Estimated by a model fitted to DFT

{"formula": "rutile TiO2", "sg": "P42/mnm", "case": "Ta on Ti's site next to Te on O's site", "xc": "ML-predicted HSE06", "remark": "shallow levels aren't counted", "transition level above valence band (+7/+5) [eV]": 0.76}
{"formula": "alpha-aluminum(III) oxide", "sg": "R-3c", "case": "Zn–I complex (Zn_Al–I_O)", "xc": "surrogate HSE06", "remark": "shallow levels aren't counted", "transition level above valence band (+2/+1) [eV]": 0.98}
{"formula": "2H-MoS2", "sg": "P63/mmc", "case": "C on S's site next to Hf on Mo's site", "xc": "surrogate HSE06", "remark": "shallow levels aren't counted", "transition level above valence band (-1/-2) [eV]": 0.88}
{"formula": "cubic yttrium sesquioxide", "case": "Ca–Be complex (Ca_Y–Be_Y)", "xc": "ML-HSE06", "remark": "shallow levels aren't counted", "transition level above valence band (0/-1) [eV]": 1.48}